* Ni₇AsP₂ in Cc: ML-r2SCAN meta-GGA ε2^inter(2 eV) 17.4
* HoThCo4 in F-43m: ML-r2SCAN meta-GGA DOS at the Fermi level 0.74 per eV per atom